Estimates for ideal, clean interfaces

At the ML-predicted r2SCAN+rVV10 level, the interface between Na(110) and MnP-type PtSi(210) (remark: this method has passed no lab check, and failed one on pairs that react) shows a work of separation of 1.7 J/m².

At the ML-predicted r2SCAN+rVV10 level, a film of α-Pt2Si(112) on orthorhombic V2MoO8(010) (remark: this method failed a lab check: work of separation) shows a work of separation of 1.2 J/m².

At the ML-predicted r2SCAN+rVV10 level, R-3m As(0001) on Pm-3n Nb3Te(111) shows a work of separation of 2.7 J/m².

According to ML-predicted r2SCAN+rVV10, P63/mmc Ru(0001) on Pm-3m HoMg(100) has a work of separation of 3.6 J/m².

At the ML-predicted r2SCAN+rVV10 level, a film of rock-salt TbAs(100) on cubic CoGa(110) shows a work of separation of 1.7 J/m².

According to ML-predicted r2SCAN+rVV10, the interface between Pd(001) and CrB-type NbB(010) (remark: this method has passed no lab check, and failed one on pairs that react) has a work of separation of 4.9 J/m².

According to ML-predicted r2SCAN+rVV10, a film of rhombohedral CaCN2(11-20) on orthorhombic Ba3P4(010) has a work of separation of 0.9 J/m².

According to ML-predicted r2SCAN+rVV10, P63/mmc Pt2B(10-10) on P-421c Pd4S(100) has a work of separation of 3.6 J/m².

According to ML-predicted r2SCAN+rVV10, a film of orthorhombic Ti3B4(001) on TiO2(110) (P42/mnm) (remark: this method failed a lab check: work of separation) has a work of separation of 3.1 J/m².

At the ML-predicted r2SCAN+rVV10 level, a film of cubic LuMg(110) on orthorhombic TiSi(110) shows a work of separation of 2.8 J/m².

At the ML-predicted r2SCAN+rVV10 level, a film of CaCu5-type YCo5(0001) on rhombohedral IrF3(0001) (remark: this method failed a lab check: work of separation) shows a work of separation of 3.2 J/m².

At the ML-predicted r2SCAN+rVV10 level, a film of CsCl-type NdCd(100) on tetragonal Ti5Se4(110) shows a work of separation of 1.7 J/m².